Estimates, from a fitted model

# ML-estimated atomic volume [Å³/atom]; ML-estimated bulk modulus [GPa]
SnPdF6 = 14.13 20
Li3Sb0.85Ta0.15O4 = 9.35 90
hexagonal AuGaSr [#194] = 24.4 59
KYb0.25Er0.75S2 = 25.1 49
Ge4Ni2O = 14.74 120
tetragonal LaPSe4 [#142] = 27.7 38
orthorhombic GeO4PbSr [#19] = 15.55 65
monoclinic Ag8BrC10N3O2 [#11] = 16.87 30